Neural-network predictions (not first-principles results):

When H at an interstitial site in tetragonal HgNi2O2 (I41/amd) is calculated with ML-r2SCAN with HSE06 band edges (remark: further charges may be stable), the acceptor level (0/-1) above Ev is 1.20 eV.
When the Nb2CS2–ML tin selenide interface is calculated with ML-r2SCAN+rVV10, the unrelaxed work of separation W_sep is 0.43 J m⁻².
When Zn0.8125Cd0.1875S0.4375Se0.5625/AlAs0.75P0.25 on GaAs0.3125P0.6875(001) is calculated with ML-HSE06 + SOC (remark: this method failed a lab check), the VBO (Zn0.8125Cd0.1875S0.4375Se0.5625 − AlAs0.75P0.25) is -0.56 eV.
We ran ML-r2SCAN with HSE06's shift on glassy Ta–Ti–Ga–Zr–O (16.1 at.% Ta, 6.3 at.% Ti, 5.7 at.% Ga, 3.5 at.% Zr and 68.4 at.% O) (remark: a learned potential made the glass; this method failed a lab check) and found that its estimated Eg (Tauc) is 4.45 eV.
We ran ML-r2SCAN+rVV10 on glassy Al–Te–O (19.4 at.% Al, 17.2 at.% Te and 63.4 at.% O) (remark: a learned potential made the glass) and found that its E-modulus is 72 GPa.
We ran ML-r2SCAN on orthorhombic Ba2GdGaS5 (Cmc21) (temp. 300 K) and found that its lattice thermal conductivity without isotope scattering is 2.34 W/(m·K).
When CuPd(110) in contact with lithium chloride (110) (rock salt structure) is calculated with ML-r2SCAN+rVV10 with HSE06 band edges, the Schottky barrier height for electrons is 4.09 eV.
We ran ML-r2SCAN on tetragonal Ce2MoC2 (P42/mnm) and found that its estimated band-gap energy is 0.00 eV.
When orthorhombic Mo2O3(AsO4)2 (Cmce) is calculated with ML-r2SCAN, the conduction-band effective mass is 2.27 m0.
When Zn-site Al in tetragonal zinc silicon diphosphide (I-42d) is calculated with ML-HSE06 (remark: further charges may be stable), the donor level (+1/0) above Ev is 1.95 eV.
When amorphous Sb16Ge18Te66 is calculated with an ML model of a learned potential, the dens. is 5.70 g cm⁻³.
When the (0001) surface of AgYO2 (P63/mmc) (from the bulk band edges) is calculated with ML-HSE06, the E_vac − E_VBM is 4.46 eV.
When a-S₅₈Sb₂₃Se₁₃Ca₆ is calculated with ML-r2SCAN+rVV10 (remark: a learned potential made the glass), the E-modulus is 19.7 GPa.
We ran ML-r2SCAN on the (11-1) surface of Ga14AlCrO24 (P1) and found that its surface formation energy is 1.33 J m⁻².
We ran ML-r2SCAN on the (001) surface of SrDy2MnSe5 (I4/mcm) (from the bulk band edges) (remark: 4f levels left out) and found that its E_vac − E_VBM is 6.05 eV.
When tetragonal Ba3In2O6(001)/rhombohedral RbYS2(11-20), fit 2 is calculated with ML-r2SCAN+rVV10 with HSE06 band edges, the VBO (Ba3In2O6 − RbYS2) is -0.95 eV.
When Ga-site Ho in monoclinic GaAl3N4 (Pm) is calculated with ML-r2SCAN with HSE06 band edges (remark: further charges may be stable; 4f levels left out), the donor level (+1/0) above Ev is 0.36 eV.
We ran ML-r2SCAN+rVV10 on cubic HgCd3S4 (P-43m) and found that its κL (avg., isotopically pure, 300 K, r2SCAN-BTE) is 1.94 W/(m·K).
When triclinic GdAgUO5 (P-1) is calculated with ML-r2SCAN, the ΔHf is -2.88 eV atom⁻¹.
When the interface between Pd2B and cadmium selenide (0001) is calculated with ML-r2SCAN with HSE06 band edges (remark: this method failed a lab check), the Schottky barrier height for electrons is 0.03 eV.
We ran ML-r2SCAN+rVV10 on amorphous Ge8As14Ti42Ag36 (remark: a learned potential made the glass) and found that its ΔE_form is -0.16 eV atom⁻¹.
We ran ML-HSE06 + SOC on the Cd0.5Mg0.5Se/gallium antimonide interface, pseudomorphic on InP(001) (remark: this method failed a lab check) and found that its VBO (Cd0.5Mg0.5Se − GaSb) is -2.05 eV.
When the Al_Pt + Pt_Al antisite pair in tetragonal Ca2AlPtC (P4/mmm) (charge: 0) is calculated with ML-r2SCAN, the defect formation energy E_form of a closely spaced antisite pair is 1.74 eV.
When cubic cadmium selenide (110)/orthorhombic AgCd2GaS4(100) is calculated with ML-r2SCAN+rVV10 with HSE06 band edges, the VBO (CdSe − AgCd2GaS4) is 0.36 eV.
When the crystalline Hf3ZrC4/a-HfSiO4 interface is calculated with ML-r2SCAN (remark: a learned potential made the glass), the unrelaxed work of separation is 1.25 J m⁻².
When a vacancy on the Zn sublattice in triclinic AgZn3GaS5 (P1) (Δμ at the growth limit of lowest defect ΔHf) is calculated with ML-r2SCAN with HSE06 band edges (remark: further charges may be stable), the defect formation energy with EF halfway between the VBM and CBM is 0.80 eV.
We ran ML-r2SCAN on Cr-doped W at 900 K and found that its ΔG_seg at grain boundaries is -0.58 eV.
We ran ML-HSE06 on amorphous Mg67Ge27La6 oxide (remark: a learned potential made the glass) and found that its estimated electronic band gap taking tail states into account is 4.66 eV.
We ran ML-r2SCAN on Ag2CuZnF6 (P21/c) and found that its G is 21.8 GPa.
When Zn0.9375Cd0.0625S0.625Te0.375/In0.125Al0.125Ga0.75As0.8125Sb0.1875 on InP(001) is calculated with ML-HSE06 + SOC (remark: this method failed a lab check), the VBO (Zn0.9375Cd0.0625S0.625Te0.375 − In0.125Al0.125Ga0.75As0.8125Sb0.1875) is -0.59 eV.
We ran ML-r2SCAN on cubic W2Fe21O6 (Fm-3m) and found that its K0 is 195 GPa.
We ran ML-r2SCAN on C21H15BiO6 (R3) and found that its estimated band-gap energy is 3.48 eV.